Estimates for ideal, clean interfaces

When the trigonal PdTe2(0001)/hexagonal Mg(0001) interface is calculated with ML-r²SCAN+rVV10, the ideal work of separation is 1.2 J/m^2.
When Ir(001) on a Sc2Si2O7(110) substrate is calculated with ML-r²SCAN+rVV10 (remark: this method failed a lab check: a work of adhesion's change between two substrates), the ideal work of separation is 1.2 J/m^2.
When the orthorhombic CuSe2(001)/tetragonal TiAl(001) interface is calculated with ML-r²SCAN+rVV10, the ideal work of separation is 4.5 J/m^2.
We ran ML-r²SCAN+rVV10 on the tetragonal Y2Ge2O7(001)/rhombohedral KLaTe2(10-14) interface and found that its ideal work of separation is 0.9 J/m^2.
When Im-3m Li(100) on P213 PdGa(100) is calculated with ML-r²SCAN+rVV10, the ideal work of separation is 2 J/m^2.
We ran ML-r²SCAN+rVV10 on the cubic Ir(110)/trigonal Hf2N2S(01-11) interface (remark: this method failed a lab check: work of separation) and found that its ideal work of separation is 2.6 J/m^2.
We ran ML-r²SCAN+rVV10 on the hexagonal WC(10-10)/cubic LaPd3(100) interface and found that its ideal work of separation is 4 J/m^2.
We ran ML-r²SCAN+rVV10 on P63/mmc Hf(10-10) on R-3m CaGa2As2(10-14) (remark: this method failed a lab check: work of separation) and found that its ideal work of separation is 2.4 J/m^2.